Estimates for ideal, clean interfaces

When I4/mmm Mn2Au(001) on I4/mcm TiSb2(112) is calculated with surrogate r2SCAN+rVV10, the separation work is 2.51 J m-2.
When SrHg(110)/LaSF(001) is calculated with surrogate r2SCAN+rVV10 (remark: this method failed a lab check: work of separation), the separation work is 0.87 J m-2.
We ran surrogate r2SCAN+rVV10 on Pm-3m NbO(110) on Im-3m Na(111) and found that its separation work is 0.83 J m-2.
We ran surrogate r2SCAN+rVV10 on V$_{2}$B$_{3}$(111)/As$_{2}$Te$_{3}$(100) (remark: this method failed a lab check: work of separation) and found that its separation work is 1.25 J m-2.
We ran surrogate r2SCAN+rVV10 on BaZnF$_{4}$(010)/CaIn$_{2}$P$_{2}$(10$\bar{1}$0) and found that its separation work is 0.44 J m-2.
When P63/mmc Nb2AlC(0001) on P213 ZrOS(110) is calculated with surrogate r2SCAN+rVV10 (remark: this method failed a lab check: work of separation), the separation work is 2.61 J m-2.
When LaPb$_{3}$(111)/MgB$_{2}$(0001) is calculated with surrogate r2SCAN+rVV10, the separation work is 2.45 J m-2.
When I4/m Ti5Te4(110) on P-6m2 NbN(10-11) is calculated with surrogate r2SCAN+rVV10, the separation work is 1.81 J m-2.
We ran surrogate r2SCAN+rVV10 on ZnAl$_{2}$S$_{4}$(111)/RbNdS$_{2}$(0001) and found that its separation work is 0.77 J m-2.
When P6/mmm LaCu2(0001) on P-3m1 Ti2O(0001) is calculated with surrogate r2SCAN+rVV10, the separation work is 3.61 J m-2.
When ZrGe(001)/Tm(0001) is calculated with surrogate r2SCAN+rVV10, the separation work is 2.75 J m-2.
When CoSi(110)/Cu$_{2}$SnTe$_{3}$(121) is calculated with surrogate r2SCAN+rVV10, the separation work is 1.32 J m-2.
When Nb$_{5}$N$_{6}$(0001)/SrGa$_{4}$(112) is calculated with surrogate r2SCAN+rVV10, the separation work is 1.91 J m-2.
We ran surrogate r2SCAN+rVV10 on Im-3m Na(100) on P-4m2 CdZnTe2(001) [zincblende (100)] (remark: this method failed a lab check: work of separation) and found that its separation work is 0.83 J m-2.
When LiPb(10$\bar{1}$1)/Nb$_{3}$Al$_{2}$C(100) is calculated with surrogate r2SCAN+rVV10, the separation work is 2.13 J m-2.
When VRh$_{3}$(111)/GdAlO$_{3}$(110) is calculated with surrogate r2SCAN+rVV10 (remark: this method failed a lab check: work of separation), the separation work is 1.54 J m-2.
We ran surrogate r2SCAN+rVV10 on TaSi$_{2}$(0001)/LaPt$_{2}$(111) and found that its separation work is 3.28 J m-2.
We ran surrogate r2SCAN+rVV10 on Nb(110) on top of WO$_{3}$(010) (monoclinic tungsten trioxide type) (remark: this method failed a lab check: a work of adhesion's change between two substrates) and found that its ideal work of separation (W$_{sep}$) is 2.61 J m-2.
When Pm-3m PaIr3(110) on Pmmn TaNi3(010) is calculated with surrogate r2SCAN+rVV10, the separation work is 5.01 J m-2.
When Li(110) on top of BaO(001) (rock salt type) is calculated with surrogate r2SCAN+rVV10 (remark: this method failed a lab check: a work of adhesion's change between two substrates), the ideal work of separation (W$_{sep}$) is 0.81 J m-2.
When TiRu(111)/Cu$_{2}$GeTe$_{3}$(101) is calculated with surrogate r2SCAN+rVV10, the separation work is 3.35 J m-2.
When LiGa(111)/AuSn(10$\bar{1}$0) is calculated with surrogate r2SCAN+rVV10, the separation work is 1.42 J m-2.
We ran surrogate r2SCAN+rVV10 on PtSe$_{2}$(0001)/Re(10$\bar{1}$1) and found that its separation work is 2.19 J m-2.
When IrGe(001)/ScSe(100) is calculated with surrogate r2SCAN+rVV10, the separation work is 1.95 J m-2.